Values estimated by a neural network

- Mg25SnSe27 (space group Cm), Br on the Se site (BrSe): ML-HSE (remark: further charges may be stable) (0/-1) thermodynamic transition level above the valence band edge 1.99 eV
- BiRhTe (space group P2_13): ML-r²SCAN+rVV10 mean κ_lat at 300 K with no phonon–isotope scattering (r2SCAN phonon BTE) 11.6 W/(m K)